These calculated values have been blurred a little, so none is exact

We ran approximate HSE06 hybrid DFT on a H–F defect pair (Hᵢ–F_O) in o-HfO₂ (Pca2₁, no. 29) and found that its binding energy E_b for F_O• + Hᵢ• ⇌ (F_O–Hᵢ)•• (energy released on pairing) is -0.19 eV.
We ran approximate HSE06 hybrid DFT on a Si–Be defect pair (Si_C–Be_C) in diamond (C) and found that its binding energy E_b for Be_C× + Si_C× ⇌ (Be_C–Si_C)× (energy released on pairing) is 3.34 eV.
We ran approximate HSE06 hybrid DFT on a C–B defect pair (C_N–B_Si) in beta-Si₃N₄ (P6₃/m, no. 176) and found that its binding energy E_b for B_Si′ + C_N× ⇌ (B_Si–C_N)′ (energy released on pairing) is 0.36 eV.
When a vacancy–O defect pair (Va_N–O_N) in AlN is calculated with approximate HSE06 hybrid DFT, the binding energy E_b for O_N× + Va_N′ ⇌ (O_N–Va_N)′ (energy released on pairing) is 1.49 eV.
We ran approximate HSE06 hybrid DFT on a F–F defect pair (Fᵢ–F_O) in α-quartz SiO₂ (remark: the host may rearrange around F_O(0); F_i can rearrange into a lower defect) and found that its binding energy E_b for neutral defects (energy released on pairing) is 7.06 eV.
We ran approximate HSE06 hybrid DFT on a Ti–Cl defect pair (Ti_Si–Cl_C) in 4H-SiC (P6₃mc, no. 186) and found that its binding energy E_b for Fermi level in the middle of the gap (energy released on pairing) is 1.09 eV.
We ran approximate HSE06 hybrid DFT on C on Si's site next to a vacancy of Si in diamond cubic Si (Fd-3m) and found that its binding energy E_b for Fermi level at the valence band maximum (energy released on pairing) is 0.27 eV.
We ran approximate HSE06 hybrid DFT on a W–Li defect pair (W_In–Li_Zn) in monoclinic InGaZnO₄ (P2/m, no. 10) (an ordered alloy) and found that its binding energy E_b for Li_Zn′ + W_In•• ⇌ (Li_Zn–W_In)• (energy released on pairing) is 0.44 eV.
We ran approximate HSE06 hybrid DFT on C on O's site next to Sn on In's site in bixbyite In2O3 (Ia-3) (remark: C_O–Sn_In(+5) may not be converged; the host may rearrange around C_O(+4)) and found that its binding energy E_b for C_O•••• + Sn_In• ⇌ (C_O–Sn_In)••••• (energy released on pairing) is -0.91 eV.
When a Si–Se defect pair (Si_As–Se_As) in GaAs is calculated with approximate HSE06 hybrid DFT, the binding energy E_b for Se_As• + Si_As′ ⇌ (Se_As–Si_As)× (energy released on pairing) is 0.06 eV.
We ran approximate HSE06 hybrid DFT on C on O's site next to Zr on Al's site in α-Al2O3 (R-3c) (remark: C_O–Zr_Al(+4) may not be converged; the host may rearrange around C_O–Zr_Al(+4)) and found that its binding energy E_b for C_O••• + Zr_Al• ⇌ (C_O–Zr_Al)•••• (energy released on pairing) is -0.76 eV.
We ran approximate HSE06 hybrid DFT on N on P's site next to a vacancy of In in zinc-blende InP (F-43m) (remark: N_P–v_In(0) can rearrange into a lower defect; the host may rearrange around N_P–v_In(0); N_P–v_In can rearrange into a lower defect; v_In(0) can rearrange into a lower defect; the host may rearrange around v_In(0); v_In can rearrange into a lower defect) and found that its binding energy E_b for neutral defects (energy released on pairing) is 0.09 eV.
When Al on La's site next to Al on La's site in hexagonal La2O3 (P-3m1) is calculated with approximate HSE06 hybrid DFT, the binding energy E_b for neutral defects (energy released on pairing) is 0.16 eV.
When a Li–Ag defect pair (Li_Zn–Ag_Zn) in ZnO is calculated with approximate HSE06 hybrid DFT (remark: a level of Li_Zn(0) may be missing; Li_Zn probably holds its hole too weakly here), the binding energy E_b for neutral defects (energy released on pairing) is 0.79 eV.
We ran approximate HSE06 hybrid DFT on a Ge–Ge defect pair (Ge_Zr–Ge_Zr) in m-ZrO₂ and found that its binding energy E_b for Fermi level at the host's own trapped hole's level (energy released on pairing) is -0.06 eV.
When a Be–Be defect pair (Beᵢ–Be_Ga) in GaN is calculated with approximate HSE06 hybrid DFT, the binding energy E_b for neutral defects (energy released on pairing) is 4.75 eV.